## InMg2AgSe4 [I-42m]
ML-DFT-HSE06 results
high-frequency dielectric constant ε∞: 5.34

## Ga43Ge5Si22Te30 glass
ML-r²SCAN+rVV10 results
remark: a learned potential made the glass
mass density ρm: 4.98 g cm⁻³

## ZnY4Ba [P-6m2]
ML-DFT-r2SCAN results
compression modulus: 33.0 GPa

## Bi4InK5S10 [P2_1/c]
ML-r²SCAN+rVV10 results
shear modulus μ: 23.8 GPa